Estimates, from a fitted model

# ML-estimated highest phonon frequency [meV]
As1 Ni1 Ti1 (space group F-43m): 38.8
B1 C1 Cs1: 167
Ca1 O2: 111
ZnFeSbS: 40.5
Co3 O8 Si2 Sr1: 126
Zn0.94Ag0.06: 26.1
La2 O4 Zn1: 75.4
Cd0.846Sn0.094Fe0.01Cr0.05O: 68.5
O4 Y2 Zn1 (space group I4/mmm): 80.5
Ni3B6MoO15: 172
ErInO3: 77.5
Er1 Ga2 H5 Si2 Sr2: 152
CsFe2S2: 47.8
PbTe2Br: 19.0
Rb$_2$Pt$_{0.85}$Ir$_{0.15}$Ge$_2$: 42.5
Ce4 Cu2 In1 O12 Ta1: 87.0
Ca1 Ge2 Rh2: 35.1
CrP2HgN6: 156
Na3NbO8: 109
Al1 Sb1 Se2 Te1 (space group R-3m): 44.7
B2 Cs1 Ni1: 137
Ca3 O6 Te1: 90.7
Bi1 S1: 30.7
As12 Ir4 Sr1: 35.7
Cd$_{0.96}$Al$_{0.04}$O (space group Fm-3m): 45.2
O9 Si3 Sr1 Ti1: 137
Cu2 O5 W1: 119
Au1 H2 N2 Rb1: 323
Si$_{5.95}$Cr$_{0.85}$S$_{2.05}$O$_{0.15}$: 63.2
Cu1 Lu2 Mn1 O6: 82.1
Bi1 Cl6 Cs2 Li1: 36.0
Br6 Cs1 K2 Y1: 26.4